Surrogate-model predictions

Crystal & Theory & Interfacial work of separation [J/m²] \\
\hline
P42/mnm germanium dioxide (101)/Fm-3m rubidium hydride (100) stack & surrogate r2SCAN+rVV10 & 0.63 \\
Fm-3m lanthanum(110)/Fm-3m scandium monoselenide (100) stack & surrogate r2SCAN+rVV10 & 1.25 \\